Approximate values: calculated results with some random noise added.

Method: approximate DFT-HSE06; property: ΔE_m ([0 0 1] direction); structure: Ti migration by the interstitial mechanism in HfSiO4 (I41/amd, zircon-type, charge +4) (remark: r2SCAN's barrier changed by +0.55 eV from the smaller supercell to the larger, so it may not be converged in the cell's size); value: about 1.03 eV.
For the three-dimensional migration energy for Zn migration by the vacancy mechanism in Al (Fm-3m, fcc, on Al's site, paired with a vacancy of Al), the approximate DFT-r2SCAN value is 0.17 eV.
The three-dimensional migration energy obtained with approximate DFT-HSE06 for V_Sn-mediated Sr_Sn diffusion in SnO2 (No. 136, rutile, q = -6) (remark: The guest and the vacancy have formal charges of one sign, so they may repel, and be kept together only by the definition) is about 2.9 eV.
This section concerns Co_i migration in WS2 (No. 194, bulk 2H, q = 0, unpaired electrons: 1), whose barrier to migration along the (0 0 1) plane in approximate DFT-r2SCAN is about 1.22 eV.
For reference, the approximate DFT-HSE06 ΔE_m ([0 0 1] direction) for Mg migration by the vacancy mechanism in ZrO2 (P21/c, monoclinic, on Zr's site, paired with a vacancy of Zr, charge -6) (remark: The guest and the vacancy have formal charges of one sign, so they may repel, and be kept together only by the definition) is 1.73 eV.
In approximate DFT-HSE06, the three-dimensional migration energy associated with La migration by the interstitial mechanism in C (Fd-3m, diamond-cubic, charge +3) (remark: In r2SCAN, with 2 unpaired electrons, a form that isn't compact lies up to 1.6 eV below the one that the barrier counts from) is 2.8 eV.
If you need the three-dimensional migration energy for V_Pt-mediated W_Pt diffusion in Pt, approximate DFT-r2SCAN gives about 2.95 eV.
Based on approximate DFT-r2SCAN, the three-dimensional migration energy for N migration by the vacancy mechanism in Y2O3 (Ia-3, bixbyite, on O's site, paired with a vacancy of O, charge +1) is estimated at about 1.39 eV.
Based on approximate DFT-HSE06, the three-dimensional migration energy for Ag migration by the interstitial mechanism in Y2O3 (Ia-3, bixbyite, charge +1) is estimated at about 0.37 eV.
This section concerns Cu_i migration in HfSiO4 (No. 141, zircon-type, q = +1), whose ΔE_m ([0 0 1] direction) in approximate DFT-HSE06 is about 0.1 eV.
For V_Ga-mediated Ge_Ga diffusion in GaN (q = -2), the barrier to migration along the (0 0 1) plane at the approximate DFT-r2SCAN level of theory is about 2.18 eV.
For the three-dimensional migration energy for Fe_i migration in AlAs (q = 0, unpaired electrons: 2), the approximate DFT-r2SCAN value is 0.41 eV.
Result for N_i migration in TiC (No. 225, rock-salt), approximate DFT-r2SCAN level, three-dimensional migration energy: about 3.1 eV.
Estimated three-dimensional migration energy for Br_i migration in GaSb (q = -1) (remark: In r2SCAN, at the highest saddle, a mostly filled level lies 0.26 eV above the host's conduction edge, so with that method's gap the defect may not hold this charge there) (approximate DFT-HSE06): about 0.83 eV.
When V_Zr-mediated In_Zr diffusion in ZrO2 (No. 14, monoclinic, q = -5) (remark: The guest and the vacancy have formal charges of one sign, so they may repel, and be kept together only by the definition) is treated with approximate DFT-r2SCAN, the ΔE_m ([0 0 1] direction) is about 2.60 eV.
For reference, the approximate DFT-r2SCAN three-dimensional migration energy for V_As-mediated Se_As diffusion in GaAs (q = +2) (remark: The guest and the vacancy have formal charges of one sign, so they may repel, and be kept together only by the definition) is about 2.73 eV.
Entry for As_i migration in MgO (q = +3): approximate DFT-r2SCAN three-dimensional migration energy = 2.22 eV.
